Crystal & Symmetry & Theory & Remark & Result \\
\hline
YIr2/β-Ga2O3 (001) & - & ML-r²SCAN with HSE06 band edges & this method failed a lab check & Φ_Bn 0.19 eV \\
Ba4CaGe8N14 & Pbcm & ML-r2SCAN & - & static dielectric constant κ 16.2 \\